Machine-learning estimates for possibly hypothetical materials (not first-principles results):

(101) Ca₂GeS₄ surface (space group Fddd, #70) | ML-r2SCAN | predicted E_g(surface) 2.31 eV
Au5Al (space group Cmmm) | ML-r2SCAN | resistivity scaling figure of merit ρλ for the best axis 9.9 ×10⁻¹⁶ Ω m²
CsPb2I5 (space group I4/mcm) | ML-r²SCAN shifted to the HSE06 gap+SOC | long-wavelength index of refraction 2.49
Y(OH)₂Cl (space group Pm3̄m, #221) | ML-r²SCAN+rVV10 | minimum lattice thermal conductivity 1.28 W/(m·K)
ScSi4Cu2 (space group Cmmm) | ML-r2SCAN | DOS at the Fermi level 0.254 per eV per atom
Zn(0001) on CuAlO₂(011̄2) | ML-r²SCAN+rVV10 | interfacial spacing d 2.45 angstrom
MgBeSe2 (space group Pna21) | ML-HSE06 | predicted E_g (direct) 4.24 eV
Mg2NiCrO6 (space group R3) | ML-r²SCAN+U | elastic stiffness C33 241 GPa
Zn₂CuRu₂Pt₃ (space group P3̄m1, #164) | ML-r2SCAN | v_F,rms 4.81 ×10⁵ m/s
LiGaCoAgS₄ (space group Cc, #9), at a temperature of 300 K | ML-r2SCAN | specific-heat-weighted anharmonic phonon linewidth in percent of frequency 2.59
Sc₆MgCo₅ (space group Cmmm, #65) | ML-r2SCAN | elastic stiffness C33 153 GPa
MgCo₂Al (space group P6₃/mmc, #194) | ML-r2SCAN | v_F,rms 3.89 ×10⁵ m/s
V2GaSb3Ir4W (space group Pm) | ML-r2SCAN (remark: probably metallic, and in good metals electrons carry most of the heat) | minimum lattice thermal conductivity 0.752 W/(m·K)
ZnPd₇Rh₄ (space group P1̄, #2) | ML-r2SCAN | atomisation energy per atom including spin-orbit effects 4.32 eV per atom
K₃BaCd₂F₉ (space group P3̄m1, #164) | ML-r²SCAN shifted to the HSE06 gap | n(589 nm) 1.46
Zn₃Cu₁₂BiTe₂ (space group P4/mmm, #123) | ML-r2SCAN | ΔH_f (incl. SOC) 0.00 eV per atom
Ca₃Ir₃Al₂ (space group Cmcm, #63) | ML-r2SCAN | mean atomic volume 20.8 Å³/atom
La3Pd4Sn6 (space group Pnma) | ML-r2SCAN | reflectivity at 650 nm 52.3 %
Nb₂Fe (space group I4/mcm, #140) | ML-r2SCAN | crystallographic density D_x 8.48 g/cm3
ZnMgS (Zn fraction 0.0625)/Al₀.₇₅Ga₀.₂₅As₀.₆₈₇₅Sb₀.₃₁₂₅, (001) orientation, at the in-plane lattice constant of GaAs | ML-HSE06+SOC | predicted band gap E_g of the second layer 1.38 eV
Ti₃WAl₂ (space group P4/mmm, #123) | ML-r2SCAN | imaginary dielectric function ε_2 (interband only) at 3 eV 18.6
TlCrSnCl₆ (space group P312, #149) | ML-HSE06 | predicted fundamental gap including spin–orbit effects 2.54 eV
CaCuSF (space group P4/nmm, #129), O_F, in the growth regime where the defect forms most readily | ML-r²SCAN with HSE06 band edges (remark: further charges may be stable) | formation energy E_f of the defect with charge -1 for a Fermi level at the top of the valence band 1.21 eV
film of monoclinic TaAs₂(100) on body-centered cubic Nb(110), fit 3 | ML-r²SCAN+rVV10 | minimum distance across the interface d_min 2.53 angstrom